These calculated values have been blurred a little, so none is exact

| formula | space group | system | method | remark | result |
|---|---|---|---|---|---|
| indium gallium zinc oxide (InGaZnO4) | #10 | tin–gallium defect pair (Sn_Ga–Ga_Zn), ordered alloy | approximate HSE | - | association energy for Fermi level at the valence band maximum (isolated defects minus complex) -0.83 eV |
| cubic yttrium sesquioxide | #206 | germanium–calcium defect pair (Ge_Y–Ca_Y) | approximate HSE | - | ε(0/2-) − Ev 3.84 eV |
| 4H-carborundum | #186 | nitrogen–fluorine defect pair (N_i–F_C) | approximate HSE | F_C–N_i(+2) can rearrange into a lower defect; F_C–N_i can rearrange into a lower defect | ε(2+/+) − Ev 0.23 eV |
| zircon-type ZrSiO4 | - | tantalum hopping between interstitial positions, charge state +2, unpaired electrons: 1 | approximate r²SCAN | - | [0 0 1] migration barrier 0.13 eV |